These calculated values have been blurred a little, so none is exact.

In the approximate r2SCAN description of Zn in place of Al, Ga or In at the interface of In0.5Al0.5As on In0.5Ga0.5As(001) (0.72×10¹⁴ per cm²), the interfacial segregation energy relative to bulk In0.5Al0.5As is -0.2 eV.
In this work, the interfacial segregation energy relative to bulk Si0.25Ge0.75 for S in place of Ge or Si at the interface of Ge on Si0.25Ge0.75(001) (0.79×10¹⁴ per cm²) (remark: the alloy is an ordered stand-in) at the approximate r2SCAN level is 0.1 eV.
Applied to substitutional C on the As site at the In0.25Ga0.75As/GaAs(001) interface (2D concentration of 1.56×10¹⁴ atoms per cm²), approximate r2SCAN gives the interfacial segregation energy relative to bulk GaAs as -0.1 eV.
The entry for substitutional Al on Ge or Si sites at the Si/Si0.75Ge0.25(001) heterointerface (2D concentration of 0.83×10¹⁴ atoms per cm²) (remark: the alloy is an ordered stand-in) records the approximate r2SCAN segregation energy from bulk Si as about -0.22 eV.
The approximate HSE06 result for the interfacial segregation energy relative to bulk InP of the Zn-on-Ga or Zn-on-In substitutional defect at the interface of In0.5Ga0.5As on (001) InP (2D concentration of 1.43×10¹⁴ atoms per cm²) is -0.24 eV.
Estimated interfacial segregation energy relative to bulk AlN for substitutional Bi on the N site at the AlN/GaN(0001) interface (2D concentration of 0.71×10¹⁴ atoms per cm²) (approximate r2SCAN): about -1.84 eV.
With approximate HSE06, the interfacial segregation energy relative to bulk Si0.75Ge0.25 for substitutional As on Ge or Si sites at the Si/Si0.75Ge0.25(001) heterointerface (2D concentration of 1.66×10¹⁴ atoms per cm²) (remark: the alloy is an ordered stand-in) is 0.06 eV.
Going by approximate HSE06, the interfacial segregation energy relative to bulk In0.5Al0.5As for Zn in place of Al or In at the interface of In0.5Al0.5As on InP(001) (1.43×10¹⁴ per cm²) should be 0.01 eV.
Within approximate HSE06, the interfacial segregation energy relative to bulk In0.25Ga0.75As for substitutional Se on the As site at the In0.25Ga0.75As/GaAs(001) interface (2D concentration of 1.56×10¹⁴ atoms per cm²) comes to about 0.04 eV.
The approximate r2SCAN number for the segregation energy from bulk Ge of the Ge/Si(001) heterojunction with B on an interfacial Ge or Si site (2D concentration of 0.84×10¹⁴ atoms per cm²) is 0.03 eV.
